K2CoO3 in C2/m, No. 12 was studied in ML-r2SCAN shifted to the HSE06 gap with spin–orbit coupling, where its long-wavelength refractive index equals 2.01. Within ML-r2SCAN+U, GaFeMoO6 in P42nm, No. 102 (at 300 kelvin) is found to have a lattice thermal diffusivity (D_lat) of 1.91 mm²/s. La2Au4Ga3Al in P-4m2, No. 115 was studied in ML-r2SCAN, where its universal elastic anisotropy (AU) equals 0.44. amorphous Si62Mg38 oxynitride with 36% N was studied in ML-r2SCAN+rVV10 (remark: a learned potential made the glass), where its mean cation coordination number equals 4.28.